Machine-learning estimates for possibly hypothetical materials:

crystal  space group  case  theory  remark  result
Y0.5Bi0.5LuS3/NaTa0.25Sb0.75O3 on K0.5Ag0.5TaO3(001)  -  -  an ML model of a dielectric-dependent hybrid with spin–orbit coupling  this method failed a lab check  electron barrier from the first layer into the second -1.4 eV
ordered Zn0.2Cd0.8S  Amm2  T = 300 K  ML-r2SCAN+rVV10  -  isotopically pure lattice thermal conductivity 8 W/(m K)
Ce9Si12Ni2Au4  Cmm2  -  ML-r2SCAN, quasi-harmonic to first order  -  mean linear thermal expansion at 300 K by r2SCAN 11 10⁻⁶/K
RbSn16Si3Sb3  R3m  neutral Va(Sn) center, Sn-rich regime  ML-r2SCAN+rVV10  -  defect formation energy 1.3 eV
orthorhombic Gd3GaO6(110)/cubic GeTe(110)  -  -  ML-r2SCAN+rVV10  this method failed a lab check  work of separation 0.7 J/m²
Ca4Mg2MnCdO8  C2  -  ML-r2SCAN+U  -  energy of formation -2.8 eV per atom
amorphous La0.38Y0.32Si0.3O0.967N0.455  -  -  an ML model of a learned potential  -  density 5.1 g/cm³
Li2TiF6  P-31c  -  ML-r²SCAN  -  predicted band gap 5.4 eV
NdEr3S6  P2_1/m  H(i) center, defect formation energy minimized over growth conditions  ML-r2SCAN with HSE06 band edges  further charges may be stable  formation energy with Fermi level in mid gap 1.0 eV
hexagonal WN(10-10)/tetragonal Cu2ZnGeS4(001)  -  -  ML-r2SCAN+rVV10 with HSE06 band edges  this method failed a lab check  electron barrier 1.2 eV
amorphous 62HfO2·28SiO2·10MgO  -  -  ML-r2SCAN+rVV10  a learned potential made the glass  density 7.0 g/cm³
amorphous Si13As20Se67  -  -  ML-HSE  a learned potential made the glass  predicted gap without tail states 2.5 eV
largely disordered LaPt/a-HfSiO4 stack, with 2 O/nm² at the interface  -  -  ML-r²SCAN  a learned potential made the glass  unrelaxed work of separation 2.4 J/m²
InGaAs (In fraction 0.8125)/In0.125Al0.5Ga0.375Sb heterojunction on a (001) InP substrate  -  -  ML-HSE06 with spin–orbit coupling  this method failed a lab check  electron barrier from the first layer into the second 1.0 eV
GeSeI2  Pna2_1  -  an ML model of an optimally tuned hybrid with spin-orbit coupling  -  predicted band gap 3.2 eV
RbSc  R-3m  -  ML-r²SCAN  -  bulk modulus 10 GPa